Machine-learning estimates, not calculations

Task: estimate the ML-estimated HSE06 result for the 1NN complex of one Na atom in place of a host Hf atom with one Zr atom in place of a host Hf atom in polar orthorhombic HfO2 in Pca21 (remark: shallow levels aren't counted).
Answer: -1/-3 level relative to the VBM 1.57 eV